Formula & Symmetry & Functional & Interband ε2 (5 eV) \\
\hline
ZrS$_{2}$Al$_{3}$ & No. 191 & ML-DFT-r2SCAN & 7.93 \\
Zr2NbCo2 & Immm & ML-DFT-r2SCAN & 9.6 \\
calcium cobalt gold germanide CaCoAuGe & No. 129 & ML-DFT-r2SCAN & 6.13 \\
intermetallic Sr$_{2}$Al & No. 139 & ML-DFT-r2SCAN & 2.64 \\
copper manganese gallium selenide Cu$_{2}$MnGaSe$_{4}$ & No. 121 & ML-DFT-r2SCAN & 6.80 \\
intermetallic Rh$_{3}$IrY$_{4}$ & No. 123 & ML-DFT-r2SCAN & 10.1 \\
Mg2Fe3Ga & P63/mmc & ML-DFT-r2SCAN & 6.56 \\
calcium silver germanide CaAg$_{3}$Ge & No. 8 & ML-DFT-r2SCAN & 4.72 \\
Cs$_{8}$Na$_{12}$Mg$_{15}$SbPb$_{3}$ & No. 123 & ML-DFT-r2SCAN & 1.41 \\
La4RhPtIn2 & P2/m & ML-DFT-r2SCAN & 7.58 \\
beryllium copper bismuth phosphide Be$_{2}$CuBi$_{2}$P$_{4}$ & No. 119 & ML-r2SCAN+rVV10 & 11.4 \\
Ba$_{3}$Si$_{3}$Fe$_{8}$ & No. 71 & ML-DFT-r2SCAN & 5.49 \\